# Learned estimates of DFT results for possibly hypothetical materials (not calculations)

ML-r2SCAN meta-GGA run on Zr2Ti3Al3 [Cmcm] finished: Θ_D = 448 K
ML-r2SCAN+rVV10 run on Cd4MnTe5 [#8] finished: Θ_D = 158 K
ML-r2SCAN+rVV10 run on SrSn2As2 [#166] finished: Θ_D = 268 K
ML-r2SCAN meta-GGA run on MgCu4Sb8 [#139] finished: Θ_D = 172 K
ML-r2SCAN meta-GGA run on Li2CdSi [#93] finished: Θ_D = 391 K
ML-r2SCAN meta-GGA run on Zr2ZnSi3 [#187] finished: Θ_D = 468 K
ML-r2SCAN meta-GGA run on Y3MoS4 [#65] finished: Θ_D = 388 K
ML-r2SCAN meta-GGA run on Ta2Ni2InSb [#122] finished: Θ_D = 354 K
ML-r2SCAN meta-GGA run on ZrMnIr2 [#187] finished: Θ_D = 322 K
ML-r2SCAN meta-GGA run on VNi4Zn3 [R-3m] finished: Θ_D = 366 K
ML-r2SCAN+U run on NiGe2O5 [#2] finished: Θ_D = 584 K
ML-r2SCAN meta-GGA run on SrZnO2 [Pnma] finished: Θ_D = 429 K
ML-r2SCAN meta-GGA run on K2Ag2HI [C2] finished: Θ_D = 164 K
ML-r2SCAN meta-GGA run on Y2Cu3Ag [#8] finished: Θ_D = 205 K
ML-r2SCAN meta-GGA run on Ca2Al4InAg3 [#115] finished: Θ_D = 274 K
ML-r2SCAN meta-GGA run on Hf2Sc4Ge3C2N [#8] finished: Θ_D = 469 K
ML-r2SCAN meta-GGA run on SrNiRhSi2 [#119] finished: Θ_D = 372 K
ML-r2SCAN+rVV10 run on Ba4Sn4P5Pd2S7 [#157] finished: Θ_D = 248 K
ML-r2SCAN meta-GGA run on SrSc2Mg9 [#166] finished: Θ_D = 395 K
ML-r2SCAN meta-GGA run on FeCoNi [#62] finished: Θ_D = 467 K
ML-r2SCAN+rVV10 run on Li2Pd3Se4 [Fmmm] finished: Θ_D = 184 K
ML-r2SCAN meta-GGA run on NiZnGe [#216] finished: Θ_D = 308 K
ML-r2SCAN meta-GGA run on Ti3Zn2Cu3SiPd3 [#59] finished: Θ_D = 345 K
ML-r2SCAN meta-GGA run on BaKAg3 [#63] finished: Θ_D = 159 K